Machine-learning estimates, not calculations

Within surrogate HSE06, a nearest-neighbor pair of a Mg_Sc substitution and Br at an O site in C-type Sc2O3 (remark: shallow levels aren't counted) is found to have an energy of the 0/-2 transition below the conduction band bottom of 0.23 eV.
Within ML-HSE06, C on B's site next to Cl on N's site in bulk hexagonal BN (remark: shallow levels aren't counted) is found to have a distance of the +2/+1 level below the conduction band of 4.18 eV.
Within ML-estimated HSE06, an interstitial C atom adjacent to Ta on the Zr sublattice in zircon-type ZrSiO4 (remark: shallow levels aren't counted) is found to have a charge transition level (-1/-2) below the conduction band minimum of 0.64 eV.
Within ML-estimated HSE06, O on Zn's site next to a vacancy of O in wurtzite ZnO (remark: shallow levels aren't counted) is found to have a E_C − ε(+1/0) of 1.08 eV.